Surrogate-model predictions

Si (space group Fd-3m), Ba hopping via vacancies, diamond-cubic, on Si's site, paired with a vacancy of Si, charge -4; ML-estimated r2SCAN; energy barrier for diffusion (excluding formation): 2.59 eV
tetragonal ZrO2, Y_i [+1]; ML-predicted r2SCAN; hopping barrier for long-range diffusion: 1.86 eV
4H-carborundum, vacancy-assisted diffusion of substitutional vanadium on carbon sites, charge state -1; ML-predicted DFT-r2SCAN; migration barrier: 4.47 eV
CaF2, interstitial As atom in the +1 charge state, fluorite-type; ML-predicted r2SCAN; activation energy for migration: 1.13 eV
Y2O3 (space group Ia-3), mobile interstitial N in charge state +3, bixbyite; ML-r2SCAN; rate-limiting migration barrier: 1.1 eV
Al2O3, +2 state of diffusing Ba interstitials, θ-phase; ML-estimated r2SCAN; activation energy for migration: 1.25 eV
Ta (space group Im-3m), F interstitial, bcc; ML-estimated r2SCAN; hopping barrier for long-range diffusion: 0.87 eV
wurtzite GaN, Cu in interstitial configuration, q = +2; surrogate r2SCAN; migration enthalpy: 0.83 eV